Neural-network predictions for real and hypothetical materials (not simulated directly)

With ML-RPBE, we obtain for the Hf3NiGe3 (11-2) surface in #12 an Ead of N using RPBE of -1.48 eV.

Calculations on the Sc6PS5 (10-1) surface in #12 with an ML model of the study of adsorption in HSE06 (starting from r²SCAN's structures) yield an Ead of N using HSE06 of 0.32 eV.

With an ML model of the study of adsorption in HSE06 (starting from r²SCAN's structures), we obtain for the Ca2Ni3B6 (010) surface in #65 an OH adsorption energy (HSE06) of -1.90 eV.

With ML-RPBE, we obtain for the YEr2Al6Tc4Ir (010) surface in #8 an Ead of C using RPBE of 1.66 eV.